# A fitted model's guesses for real and hypothetical materials (not first-principles results)

When LuRbMg4S6 (lutetium rubidium magnesium sulfide) [Fddd] (temperature: 300) is calculated with ML-r2SCAN, the directionally averaged lattice thermal conductivity κl at 300 K for a monoisotopic composition (Peierls–Boltzmann equation, r2SCAN) is 2.76 W/(m K).
We ran ML-r2SCAN on V in the Ni matrix (T = 600 K) and found that its Gibbs energy of GB segregation is -0.19 eV.
When Zr(TeO4)2 [Pnma] is calculated with ML-r2SCAN, the mh* is 3.4 m0.
We ran ML-r²SCAN+rVV10 on Nb(110) on TiSi2(001) (C49 structure) (remark: this method failed a lab check) and found that its work of separation is 4.19 J m-2.
We ran ML-r²SCAN and HSE06 on CaMnFe4O8 (calcium manganese iron oxide) [R3m] and found that its total (electronic + ionic) dielectric constant is 16.7.
When Cd3HgGeS6 [I222] is calculated with ML-r²SCAN and r²SCAN+rVV10, the total (electronic + ionic) dielectric constant is 11.0.
We ran ML-r2SCAN on Li2ZnMo2O8 (lithium zinc molybdenum oxide) [P-1] and found that its average electron effective mass is 6.3 m0.
We ran ML-r²SCAN+U on Ba3Mn2HfO9 (barium manganese hafnium oxide) [P6_3/mmc] (at T = 300 K) and found that its lattice thermal conductivity κl in the absence of isotopic disorder is 6.5 W/(m K).
We ran ML-r²SCAN and HSE06 on Y4MnOS6 [P6_3mc] and found that its total (electronic + ionic) dielectric constant is 21.4.
We ran ML-r²SCAN+rVV10 on LiErAsH [P4/nmm] and found that its bulk modulus is 74 GPa.
We ran an ML model of the study of adsorption in HSE06+D4 (starting from r²SCAN's structures) on Cd2Ge2SbP3(100) [C2] and found that its E_ads of CO (HSE06+D4) is -0.34 eV.
When Si-site vanadium in carborundum [P6_3mc] is calculated with ML-DD-RSH-CAM (remark: further charges may be stable), the E(0/+) - E_VBM is 1.04 eV.
We ran ML-r²SCAN+rVV10 on amorphous Zr92Ti8 oxide (remark: a learned potential made the glass) and found that its energy of formation ΔEf is -3.64 eV atom⁻¹.
When La2YAg9Pd3O12(11-1) [C2] is calculated with ML-r2SCAN, the surface energy γ is 0.91 J m-2.
When the hexagonal Co(0001)/TaBO4(110) interface is calculated with ML-r²SCAN+rVV10 (remark: this method failed a lab check), the work of separation is 1.45 J m-2.
We ran ML-r²SCAN+rVV10 on the SiC(110) (F-43m)/TiO2(100) (P4_2/mnm) interface, fit 3 (remark: this method failed a lab check) and found that its work of separation is 2.13 J m-2.
We ran an ML model of a dielectric-dependent hybrid+SOC on a β-(Al0.25Ga0.75)2O3/β-Al2O3 heterostructure on β-AlGaO3(−201) (remark: this method failed a lab check) and found that its hole barrier from β-Al0.5Ga1.5O3 into β-Al2O3 is 0.43 eV.
When a vacant K site (Va_K) in CsKSiSeS2 [C2/m] is calculated with ML-r²SCAN with HSE06 band edges (remark: further charges may be stable), the E(-/0) - E_VBM is 1.06 eV.
When Zn3Al4(PO4)6 [C2] is calculated with ML-r²SCAN+U, the formation enthalpy is -2.66 eV atom⁻¹.
When amorphous Si14Se42Te44 is calculated with ML-HSE06 (remark: a learned potential made the glass), the predicted bandgap energy with band tails omitted is 1.69 eV.
When Sn5Te4 (tin telluride) [R-3m] is calculated with ML-r2SCAN, the Drude plasma frequency is 2.18 eV.
When CaAcPH2 [Cmcm] is calculated with ML-HSE06, the predicted energy gap is 1.03 eV.
When YNP4(10-1) [P2_1/m] is calculated with an ML model of the study of adsorption in HSE06 (starting from r²SCAN+rVV10's structures), the S adsorption energy (HSE06) is -0.56 eV.
When Y-site Ga (Ga_Y) in yttrium oxide fluoride [P4/nmm] is calculated with ML-r²SCAN with HSE06 band edges (remark: further charges may be stable), the E(-/0) - E_VBM is 4.71 eV.